a-SiAsSeS (atomic ratio Si:As:Se:S = 23:22:43:12)
functional: an ML model of a learned potential
mass per unit volume: 3.18 g/cm^3

Y₂MoO₅ in Immm, No. 71, neutral vacant oxygen site, in the oxygen-rich limit
functional: ML-r2SCAN meta-GGA
formation energy: 4.90 eV